Values estimated by a neural network

| Compound | Space group | Theory | low-frequency dielectric constant |
|---|---|---|---|
| rhombohedral AuLaO<sub>3</sub> | R3c | ML-r²SCAN | 18.2 |
| Sr2ZnSO6 | C2/m | ML-r²SCAN | 17.1 |
| orthorhombic MoSb<sub>2</sub>O<sub>6</sub> | Aea2 | ML-r²SCAN and HSE06 | 32.6 |
| monoclinic BP<sub>3</sub>O<sub>6</sub>N<sub>2</sub> | C2 | ML-r²SCAN | 5.38 |
| tetragonal Mn<sub>2</sub>MgN<sub>2</sub> | P4<sub>2</sub>/nmc | ML-r²SCAN | 19.6 |
| monoclinic TcCu<sub>2</sub>I<sub>6</sub> | P2<sub>1</sub>/c | ML-r²SCAN and r²SCAN+rVV10 | 9.2 |
| monoclinic Al<sub>2</sub>GaSc<sub>3</sub>ZnO<sub>10</sub> | C2/c | ML-r²SCAN | 15.0 |
| orthorhombic ordered NbAg<sub>3</sub>Te<sub>0.5</sub>S<sub>3.5</sub> | Pnma | ML-r²SCAN | 6.7 |
| MgMn2O4 | P-1 | ML-r²SCAN+U and HSE06 | 11.2 |
| tetragonal ZnAl<sub>4</sub>P<sub>2</sub>O<sub>12</sub> | I4/m | ML-PBE0 | 9.3 |
| scheelite-type ReNaO<sub>4</sub> | - | ML-r²SCANh | 6.7 |
| orthorhombic PtBa<sub>2</sub>O<sub>5</sub> | Pnma | ML-r²SCAN and HSE06 | 19.6 |
| rhombohedral Mg<sub>3</sub>N<sub>2</sub> | R-3m | ML-r²SCAN | 13.4 |
| Ba4Te3Se | Cmmm | ML-r²SCAN and r²SCAN+rVV10 | 11.7 |
| triclinic Mg<sub>4</sub>Y<sub>4</sub>ON<sub>2</sub>Se<sub>5</sub>BrF | P-1 | ML-r²SCAN | 16.7 |
| tetragonal NiBaSi<sub>4</sub>O<sub>10</sub> | P4/ncc | ML-r²SCAN and HSE06 | 6.24 |
| K2Ir2Se2SO | P-3m1 | ML-r²SCAN and HSE06 | 10.4 |
| orthorhombic Al<sub>5</sub>AgTe<sub>8</sub> | Pmm2 | ML-r²SCAN and r²SCAN+rVV10 | 9.5 |
| trigonal PI<sub>3</sub> | P-31m | ML-r²SCAN and r²SCAN+rVV10 | 18.3 |
| orthorhombic NiLa<sub>2</sub>Ba<sub>2</sub>HS<sub>6</sub> | Pnma | ML-r²SCAN | 16.0 |
| monoclinic Y<sub>3</sub>Fr<sub>9</sub>As<sub>2</sub>N<sub>4</sub>O<sub>24</sub> | P2<sub>1</sub> | ML-r²SCAN | 9.5 |
| rhombohedral RbCoO<sub>2</sub> | R-3m | ML-r²SCAN+U | 10.9 |
| monoclinic Cd<sub>2</sub>Si<sub>5</sub>O<sub>12</sub> | P2/c | ML-r²SCAN | 6.8 |
| rhombohedral TiCr<sub>3</sub>Na<sub>3</sub>O<sub>8</sub> | R-3m | ML-r²SCAN+U and HSE06 | 11.3 |
| Lu2BiScO6 | R-3 | ML-r²SCAN | 33.6 |
| triclinic Pd<sub>4</sub>NiMgF<sub>16</sub> | P1 | ML-r²SCAN | 6.8 |
| tetragonal Mg<sub>2</sub>La<sub>2</sub>Te<sub>3</sub>S<sub>2</sub> | I4/mmm | ML-r²SCAN and HSE06 | 26.0 |
| triclinic CdH<sub>2</sub>Se<sub>2</sub>O<sub>8</sub> | P-1 | ML-r²SCAN | 6.25 |
| GeSb4S7 | P21/m | ML-r²SCAN and r²SCAN+rVV10 | 52.8 |
| AlH3 | Fd-3m | ML-r²SCAN | 7.6 |
| monoclinic Ba<sub>2</sub>GdSc<sub>2</sub>O<sub>6</sub>F | P2<sub>1</sub>/m | ML-r²SCAN and HSE06 | 22.2 |
| Sr2NiMoO6 | Fm-3m | ML-PBEsol+U | 26.1 |